{"compound": "Zn3TeO6", "space_group": "C2/c", "method": "ML-r²SCAN", "r2SCAN gap without the coupling [eV]": 2.0}
{"compound": "monoclinic C6H4Mo2O4", "space_group": "P21/c, monoclinic", "method": "ML-r²SCAN", "r2SCAN gap without the coupling [eV]": 1.8}
{"compound": "triclinic C15H12ClMn3O2", "space_group": "P-1, triclinic", "method": "ML-r²SCAN", "r2SCAN gap without the coupling [eV]": 2.6}
{"compound": "RbLaSiS4", "space_group": "P21/c", "method": "ML-r²SCAN", "r2SCAN gap without the coupling [eV]": 3.1}